Surrogate-model predictions

film of VB2(10-12) (P6/mmm) on Ga2O3(100) (C2/m)
functional: ML-estimated r²SCAN+rVV10
remark: this method failed a lab check: work of separation
work of separation: 1.94 J m⁻²